# Approximate values from a learned model for real and hypothetical materials (not first-principles results)

Calculations on amorphous In38Sb33Se29 with ML-r2SCAN with HSE06's shift (remark: a learned potential made the glass; this method failed a lab check) yield a predicted Tauc optical gap of 0.28 eV.
Calculations on amorphous Si59P21Hf13Y7 oxide with ML-r2SCAN with HSE06's shift (remark: a learned potential made the glass; this method failed a lab check) yield a predicted Tauc optical gap of 6.61 eV.
Calculations on amorphous La40Hf27Al23Si10 oxide with ML-r2SCAN with HSE06's shift (remark: a learned potential made the glass; this method failed a lab check) yield a predicted Tauc optical gap of 5.75 eV.
With ML-r2SCAN with HSE06's shift, we obtain for amorphous As17Ta5In63S15 (remark: a learned potential made the glass; this method failed a lab check) a predicted Tauc optical gap of 0.58 eV.
With ML-r2SCAN with HSE06's shift, we obtain for amorphous Al38Ge11Te38Se13 (remark: a learned potential made the glass; this method failed a lab check) a predicted Tauc optical gap of 1.36 eV.
Calculations on amorphous La50Sb26Ta24 oxide with ML-r2SCAN with HSE06's shift (remark: a learned potential made the glass; this method failed a lab check) yield a predicted Tauc optical gap of 4.73 eV.
Calculations on amorphous B55Si37P8 oxide with ML-r2SCAN with HSE06's shift (remark: a learned potential made the glass; this method failed a lab check) yield a predicted Tauc optical gap of 8.03 eV.
With ML-r2SCAN with HSE06's shift, we obtain for amorphous Zn47La44W9 oxide (remark: a learned potential made the glass; this method failed a lab check) a predicted Tauc optical gap of 3.99 eV.